Surrogate-model predictions

polar orthorhombic HfO2, W at a site normally held by Hf and substitutional Ca on the Hf site on neighbouring sites / estimated HSE06 (remark: shallow levels aren't counted) / location of ε(0/-1) above the valence band edge 3.4 eV
2H-AlN, P substituting for N with the Si_Al substitutional defect as its nearest neighbour / ML-predicted HSE06 (remark: shallow levels aren't counted) / +2/+1 charge-state transition energy above the VBM 0.26 eV
YOF, interstitial Au atom in the -1 charge state, rhombohedral / ML-HSE06 / energy barrier for diffusion (excluding formation) 1.46 eV
4H-SiC in P63mc, nearest-neighbor pair of an extra, interstitial nitrogen atom and chlorine replacing a carbon atom / ML-predicted HSE06 (remark: shallow levels aren't counted) / transition level above valence band (+2/+1) 1.99 eV